Machine-learning estimates for materials that may not exist (not first-principles results)

amorphous Te-As-Se-In (8 at.% As, 8 at.% Se and 7 at.% In, balance Te)
functional: ML-r2SCAN+rVV10
remark: a learned potential made the glass
gravimetric density: 5.63 g/cm3

β-Al0.25In0.25Ga1.5O3/β-Ga1.75In0.25O3 heterojunction on a (010) β-AlIn0.25Ga0.75O3 substrate
functional: an ML model of a dielectric-dependent hybrid + spin-orbit coupling
remark: this method failed a lab check
barrier height for electrons going from β-Al0.25In0.25Ga1.5O3 to β-In0.25Ga1.75O3: -0.23 eV

Au (001)–GaPO4 (01−12) (berlinite structure) interface
functional: ML-r2SCAN+rVV10 with HSE06 band edges
Schottky barrier to the conduction band: 2.75 eV

FrNa3S2 in P-3m1
functional: ML-r2SCAN+rVV10
electron band mass: 0.28 m_e